Estimates, from a fitted model

# ML-estimated energy gap [eV]
Rb$_{0.98}$Cs$_{0.02}$I is 5.91
C$_3$N is 2.83
LaHg3P3 is 0.51
As$_{0.96}$P$_{0.04}$ClI$_2$O$_8$ is 3.57
Ba2Te2V2Cu2O13 is 2.31
RuBS is 1.17
AgInS$_{0.63}$Se$_{1.37}$ is 1.49
Sr$_{0.84}$Mn$_{0.16}$O$_2$H$_2$ is 3.63
Rb$_2$V$_4$Zn$_4$O$_{15}$ is 2.97
cubic Zn$_{0.87}$Mn$_{0.13}$S (F-43m) is 3.49
Ba$_{0.9}$Sr$_{1.1}$ZnWO$_6$ is 3.59
Rb$_4$GaSbCl$_{12}$ is 3.21
K$_3$MoO$_4$F is 4.66
Ta$_3$S$_2$NO$_{11}$ is 3.62
tetragonal Ba(AuSe)$_2$ (I4$_1$/amd) is 2.22
SbFe3(BO3)4 is 2.61